# Machine-learning estimates for possibly hypothetical materials (not simulated directly)

ML-r2SCAN with HSE06 band edges run on FeVO4 (iron vanadate) (space group I4_1/a), substitutional Cu on the Fe site (Cu_Fe), in the growth that favours it most (remark: further charges may be stable) finished: formation energy at the VBM for charge state 0 = 1.31 eV
ML-r2SCAN with HSE06 band edges run on BiSnSbO6 (space group P-31c), In on Sn's site, in the growth that favours it most (remark: further charges may be stable) finished: formation energy at the VBM for charge state 0 = 1.51 eV